Surrogate-model predictions

The Cu_i–V_O complex in quartz (silica) in No. 154 was studied in surrogate HSE06, where its binding energy (positive if they attract) (between neutral defects) equals 1.78 eV.

The P_Hf–Be_Hf complex in m-hafnium oxide was studied in ML-HSE06, where its binding energy (positive if they attract) (between neutral defects) equals 3.83 eV.

The Ta_In–Na_In complex in InGaZnO4 (IGZO) in No. 10 (ordered alloy structure) was studied in surrogate HSE06, where its binding energy (positive if they attract) (Na_In(-1) + Ta_In(+2) → Na_In–Ta_In(+1)) equals 1.03 eV.

The Mn_Ga–Lu_Ga complex in wurtzite gallium nitride was studied in ML-estimated HSE06, where its binding energy (positive if they attract) (Lu_Ga(0) + Mn_Ga(+1) → Lu_Ga–Mn_Ga(+1)) equals 0.24 eV.